Approximate values from a learned model for materials that may not exist (not first-principles results)

| Formula | Method | Remark | Density [g/cm^3] |
|---|---|---|---|
| amorphous Hf71Si12Ti9Al8 oxide | ML-r²SCAN+rVV10 | a learned potential made the glass | 7.74 |
| amorphous B63Te37 oxide | ML-r²SCAN+rVV10 | a learned potential made the glass | 3.83 |
| a-Ga<sub>17</sub>Ge<sub>35</sub>Sn<sub>5</sub>Te<sub>43</sub> | ML-r²SCAN+rVV10 | a learned potential made the glass | 5.48 |
| amorphous Sn36Ga28Zn26Si10 oxide | ML-r²SCAN+rVV10 | a learned potential made the glass | 5.60 |
| a-Hf<sub>37</sub>S<sub>63</sub> | ML-r²SCAN+rVV10 | a learned potential made the glass | 8.01 |
| a-Ta<sub>0.73</sub>Si<sub>0.27</sub>O<sub>x</sub>N<sub>y</sub> (N/(N+O) = 0.5) | ML-r²SCAN+rVV10 | a learned potential made the glass | 7.56 |
| a-Hf<sub>0.61</sub>Ba<sub>0.24</sub>In<sub>0.15</sub>O<sub>1.685</sub> | ML-r²SCAN+rVV10 | a learned potential made the glass | 7.77 |
| a-Ti<sub>0.57</sub>W<sub>0.43</sub>O<sub>2.43</sub> | ML-r²SCAN+rVV10 | a learned potential made the glass | 4.89 |
| amorphous Zr58Si26La16 oxide | ML-r²SCAN+rVV10 | a learned potential made the glass | 4.87 |
| amorphous K37Al30P16Si17 oxide | ML-r²SCAN+rVV10 | a learned potential made the glass | 2.41 |
| amorphous Se86Na14 oxide | ML-r²SCAN+rVV10 | a learned potential made the glass | 4.04 |
| amorphous Co<sub>75</sub>Sc<sub>17</sub>Si<sub>8</sub> alloy | ML-r2SCAN meta-GGA | a learned potential made the glass | 7.05 |
| amorphous Ge68Sb20Se12 | ML-r²SCAN+rVV10 | a learned potential made the glass | 5.38 |
| a-As<sub>25</sub>Ge<sub>44</sub>Ta<sub>31</sub> | ML-r²SCAN+rVV10 | a learned potential made the glass | 9.00 |
| amorphous P77Zn17Ga3Si3 oxide | ML-r²SCAN+rVV10 | a learned potential made the glass | 2.78 |
| amorphous Mo85La15 oxide | ML-r²SCAN+rVV10 | a learned potential made the glass | 4.95 |
| a-Si<sub>43</sub>Te<sub>57</sub> | ML-r²SCAN+rVV10 | a learned potential made the glass | 4.18 |
| a-La<sub>0.67</sub>In<sub>0.33</sub>O<sub>1.5</sub> | ML-r²SCAN+rVV10 | a learned potential made the glass | 6.37 |
| amorphous Si60Cu28Zr12 oxynitride with 16% N | ML-r²SCAN+rVV10 | a learned potential made the glass | 3.39 |
| amorphous Mg35S19Se46 | ML-r²SCAN+rVV10 | a learned potential made the glass | 3.55 |
| a-B<sub>21</sub>Co<sub>54</sub>Si<sub>25</sub> | ML-r2SCAN meta-GGA | a learned potential made the glass | 7.03 |
| a-Ba<sub>0.7</sub>B<sub>0.3</sub>O<sub>1.15</sub> | ML-r²SCAN+rVV10 | a learned potential made the glass | 4.99 |
| amorphous Sb23Ge32Sn38Te7 | ML-r²SCAN+rVV10 | a learned potential made the glass | 5.96 |
| amorphous B68Hf32 oxynitride with 14% N | ML-r²SCAN+rVV10 | a learned potential made the glass | 4.86 |
| a-Ge<sub>31</sub>Sb<sub>19</sub>Se<sub>7</sub>Te<sub>43</sub> | ML-r²SCAN+rVV10 | a learned potential made the glass | 5.59 |
| a-Lu<sub>0.53</sub>Zr<sub>0.47</sub>O<sub>1.735</sub> | ML-r²SCAN+rVV10 | a learned potential made the glass | 7.44 |
| amorphous Co46Ni47C7 | ML-r2SCAN meta-GGA | a learned potential made the glass | 8.77 |
| a-Si<sub>0.75</sub>B<sub>0.2</sub>P<sub>0.05</sub>O<sub>1.925</sub> | ML-r²SCAN+rVV10 | a learned potential made the glass | 2.15 |
| a-Ta<sub>0.58</sub>Sn<sub>0.42</sub>O<sub>2.29</sub> | ML-r²SCAN+rVV10 | a learned potential made the glass | 7.26 |
| a-Ge<sub>40</sub>Se<sub>12</sub>Si<sub>32</sub>Te<sub>16</sub> | ML-r²SCAN+rVV10 | a learned potential made the glass | 4.44 |
| a-As<sub>28</sub>Te<sub>46</sub>Zr<sub>26</sub> | ML-r²SCAN+rVV10 | a learned potential made the glass | 5.45 |
| melt-quenched amorphous Sn–Si–Zn–In–O (23.4 at.% Sn, 7.2 at.% Si, 2.4 at.% Zn, 1.4 at.% In and 65.6 at.% O) | ML-r²SCAN+rVV10 | a learned potential made the glass | 5.62 |